formula; symmetry; system; functional; ionisation energy [eV]
Mo2YCsS8; P2/c, #13; (101) surface plane, from the bulk band edges; ML-r2SCAN meta-GGA; 5.76
ScCo7As14P2; P-1; (012) surface, from the bulk band edges; ML-HSE06 hybrid DFT; 5.15
TeF4; P212121; (102) surface, from the bulk band edges; ML-r2SCAN+rVV10; 8.37
MoCrO4Br; P4/nmm, #129; (100) surface plane, from the bulk band edges; ML-HSE06 hybrid DFT; 7.86
LiN3; C2/m, #12; (11-1) surface plane, from the bulk band edges; ML-r2SCAN meta-GGA; 6.07
CoVTl2Rb4Cl10; I4/mcm, #140; (101) surface plane, from the bulk band edges; ML-r2SCAN+U+rVV10; 5.33
Ta2FeO6; P-31m, #162; (0001) surface plane, from the bulk band edges; ML-r2SCAN+U; 5.52
BeZnSe2; I-42d, #122; (110) surface plane, from the bulk band edges; ML-r2SCAN meta-GGA; 6.00
VC10O6N3H8; I4_1md, #109; (100) surface plane, from the bulk band edges; ML-r2SCAN+U; 6.23
TiBaSbAsO8; Fdd2, #43; (010) surface plane, from the bulk band edges; ML-r2SCAN meta-GGA; 7.36
Na2BiNbO6; P21/c; (102) surface, from the bulk band edges; ML-HSE06 hybrid DFT; 7.63
ScPdLiF6; P-31c, #163; (0001) surface plane, from the bulk band edges; ML-HSE06 hybrid DFT; 9.55